Estimates, from a fitted model

For each compound: ML-estimated unit-cell parameter a [ångströms]; ML-estimated melting point [K]; ML-estimated Debye temperature [K]
CaRh4Sb11Ge (Im-3), 9.15, 1196, 262
LiAlC (P63/mmc), 3.254, 1683, 855
Mn3Sn2Te2 (R-3m), 4.913, 1013, 197
HfFe2Si (Fm-3m), 5.979, 2045, 496
VB2Zn (R-3m), 3.174, 1886, 727
CuZr3 (P4/mmm), 4.656, 1340, 268
Bi0.71Sb0.29 (R-3m), 4.567, 628, 138
TmSiGe5Rh6 (P6/mmm), 6.57, 1723, 368
Pr0.25V0.75GaGe (I41md), 5.977, 1378, 398
Li2AsPb (F-43m), 5.807, 924, 215
KCo2P2 (P4/nmm), 3.725, 1343, 342
KSiS2 (R-3m), 8.25, 971, 242
Ba2PdZn2 (P-3m1), 6.190, 876, 152
V(Mo3S4)2 (R-3), 9.72, 1538, 326
BaGaB (P6/mmm), 4.299, 1337, 284
LaAsPd3 (Pm-3m), 4.720, 1440, 215
K6BeO4 (P42/nmc), 7.93, 1089, 314
PrZn2Cu2 (I4/mmm), 4.442, 1037, 233
GeN0.6O2.4F7 (P4/mbm), 10.06, 283, 215
NaP2V (R-3m), 3.895, 1211, 354
Ba2NdNbCu2O8 (P4/mmm), 4.033, 1765, 404
GeS8Ta4 (F-43m), 8.08, 1722, 293
CeGeAs (P63/mmc), 4.356, 1635, 276
Rb2TeO2 (I4/mmm), 5.571, 910, 204
NdSc (R-3m), 3.588, 1360, 214
Cd3As0.71P1.29 (P42/nmc), 9.00, 1065, 207
In3Pt (I-4m2), 7.62, 918, 210
HgIn13 (Fm-3c), 9.05, 396, 119
HoRh4B3.98Ge0.02 (P42/nmc), 5.541, 1982, 476
Nd2Ir12Ti7 (P63/m), 8.08, 2119, 281
Pd0.96Rh0.04 (Fm-3m), 4.671, 1748, 278
Mg0.88Ni0.12Fe2O4 (Fd-3m), 8.67, 1861, 597